- cubic rubidium selenide (space group Fm3̄m), (331) surface, from the bulk band edges: ML-hybrid DFT (HSE06) ionisation energy 3.97 eV
- monoclinic C₁₈H₂₀N₆O₁₀ (space group C2), (112̄) surface, from the bulk band edges: ML-r2SCAN+rVV10 ionisation energy 6.09 eV
- Al31RhO48 (space group R3), (01-15) surface, from the bulk band edges: ML-hybrid DFT (HSE06) ionisation energy 7.35 eV
- C5H9NO (space group P21/c), (011) surface, from the bulk band edges: ML-DFT (r2SCAN) ionisation energy 5.58 eV